# Learned estimates of DFT results for materials that may not exist

1. AlGaAs$_{2}$(100) [zincblende (110)] grown on cubic GaN(110): ML-r2SCAN+rVV10 (remark: this method failed a lab check) work of separation 1.61 J/m²
2. Sr(10$\bar{1}$0) grown on Sm$_{2}$O$_{2}$S(01$\bar{1}$1): ML-r2SCAN+rVV10 (remark: this method failed a lab check) work of separation 0.63 J/m²
3. ScAl$_{3}$(110) grown on CaSe(100), coincidence cell 2: ML-r2SCAN+rVV10 (remark: this method failed a lab check) work of separation 0.81 J/m²
4. TiW(100) [bcc (100)] grown on Ba$_{2}$MgWO$_{6}$(110): ML-r2SCAN+rVV10 (remark: this method failed a lab check) work of separation 1.87 J/m²
5. La$_{4}$Ti$_{3}$O$_{12}$(0001) grown on LaOF(001), coincidence cell 2: ML-r2SCAN+rVV10 (remark: this method failed a lab check) work of separation 1.31 J/m²
6. Ima2 Sr2In2O5(100) on P-4m2 AlGaAs2(100) [zincblende (110)]: ML-r2SCAN+rVV10 (remark: this method failed a lab check) work of separation 2.38 J/m²
7. Fm-3m SrF2(111) on P-1 Fe3Al2Si3(001): ML-r2SCAN+rVV10 (remark: this method failed a lab check) work of separation 0.80 J/m²
8. Li$_{3}$N(10$\bar{1}$0) grown on Cu$_{3}$AsS$_{4}$(010): ML-r2SCAN+rVV10 (remark: this method failed a lab check) work of separation 1.12 J/m²
9. Ba$_{3}$MgNb$_{2}$O$_{9}$(11$\bar{2}$0) grown on LiCl(100): ML-r2SCAN+rVV10 (remark: this method failed a lab check) work of separation 0.69 J/m²
10. WC(10$\bar{1}$0) grown on RbSmO$_{2}$(0001): ML-r2SCAN+rVV10 (remark: this method failed a lab check) work of separation 0.54 J/m²
11. WS$_{2}$(0001) grown on Cu(100): ML-r2SCAN+rVV10 (remark: this method failed a lab check) work of separation 1.03 J/m²
12. MgF$_{2}$(100) grown on Bi$_{2}$Al$_{4}$O$_{9}$(010): ML-r2SCAN+rVV10 (remark: this method failed a lab check) work of separation 0.32 J/m²